# A fitted model's guesses for real and hypothetical materials (not first-principles results)

ML-DFT-r2SCAN predicts that the (112) surface of NdY3Pa4O16 [P-4m2] (remark: 4f levels left out) has an ionization potential (IP) of 6.4 eV.
ML-DFT-r2SCAN predicts that a (010)-oriented surface of C₄H₇GaO₈ [Ibam, No. 72] has an ionization potential (IP) of 6.8 eV.